Estimated by a model fitted to DFT

estimated r²SCAN+rVV10 gives the cubic HoTl (100)/orthorhombic Sr3Sn2O7 (100) interface (remark: this method failed a lab check: work of separation) a work of separation of 1.7 J/m².

estimated r²SCAN+rVV10 gives the tetragonal InGaP2 (100) [zincblende (110)]/cubic gallium phosphide (100) interface a work of separation of 0.98 J/m².

estimated r²SCAN+rVV10 predicts that the cubic TmAu (110)/hexagonal zirconium (10-10) interface has a work of separation of 2.75 J/m².

estimated r²SCAN+rVV10 predicts that P63/mmc V2AlC(0001) on Im-3m Na(111) has a work of separation of 1.48 J/m².

estimated r²SCAN+rVV10 predicts that the tetragonal pentamolybdenum trisilicide (100)/cubic BaNbO3 (110) interface has a work of separation of 1.92 J/m².

estimated r²SCAN+rVV10 predicts that the hexagonal technetium (0001)/tetragonal magnesium fluoride (101) interface (remark: this method failed a lab check: work of separation) has a work of separation of 0.93 J/m².

estimated r²SCAN+rVV10 gives the hexagonal close-packed osmium (10-10)/monoclinic Nb6C5 (021) interface a work of separation of 4.18 J/m².

estimated r²SCAN+rVV10 gives the tetragonal yttrium disilicide (101)/trigonal dititanium oxide (0001) interface a work of separation of 3.75 J/m².

estimated r²SCAN+rVV10 gives the cubic scandium antimonide (100)/orthorhombic BaCu2S2 (100) interface (remark: this method failed a lab check: work of separation) a work of separation of 1.36 J/m².

estimated r²SCAN+rVV10 gives Pm-3n Nb3Au(110) on I4/mmm In(101) a work of separation of 3.03 J/m².

estimated r²SCAN+rVV10 predicts that the Pu2C3-type yttrium sesquicarbide (100)/body-centered cubic potassium (100) interface has a work of separation of 0.71 J/m².

estimated r²SCAN+rVV10 gives Pca21 ZrO2(110) on Pnma YFeO3(100) a work of separation of 2.45 J/m².

estimated r²SCAN+rVV10 gives P43212 Cu2S(100) on P-4m2 InGaSb2(100) [zincblende (110)] a work of separation of 0.46 J/m².

estimated r²SCAN+rVV10 gives the orthorhombic copper germanide (100)/hexagonal SrAgP (0001) interface (remark: this method failed a lab check: work of separation) a work of separation of 1.06 J/m².

estimated r²SCAN+rVV10 gives Fm-3m Th(111) on Fm-3m Pt(111) a work of separation of 5.28 J/m².

estimated r²SCAN+rVV10 predicts that the cubic zirconium nitride (100)/cubic rubidium hexachlorotellurate (100) interface (remark: this method failed a lab check: work of separation) has a work of separation of 0.43 J/m².

estimated r²SCAN+rVV10 predicts that Cmcm AgCuS(110) on R-3m Ba3Nb2O8(01-12) has a work of separation of 0.72 J/m².

estimated r²SCAN+rVV10 predicts that Pnma Ni2Ge(101) on C2/c SrAl4O7(100) (remark: this method failed a lab check: work of separation) has a work of separation of 0.74 J/m².

estimated r²SCAN+rVV10 gives the hexagonal molybdenum mononitride (10-10)/tetragonal Cs2HgO2 (101) interface (remark: this method failed a lab check: work of separation) a work of separation of 0.42 J/m².

estimated r²SCAN+rVV10 gives Cr(110) on LaScO3(010) (orthorhombic perovskite structure) (remark: this method failed a lab check: a work of adhesion's change between two substrates) a work of separation of 1.74 J/m².

estimated r²SCAN+rVV10 predicts that P42/mnm CoGa3(001) on I41md NbAs(101) has a work of separation of 2.59 J/m².

estimated r²SCAN+rVV10 gives the cubic HoTl (110)/L12 ScRh3 (111) interface a work of separation of 3.31 J/m².

estimated r²SCAN+rVV10 predicts that CuPd (110) bonded to osmium diboride (110) (ruthenium diboride structure) (remark: this method has passed no lab check, and failed one on pairs that react) has a work of separation of 3.6 J/m².

estimated r²SCAN+rVV10 gives the hexagonal tungsten carbide (10-10)/L12 ScRh3 (100) interface a work of separation of 5.01 J/m².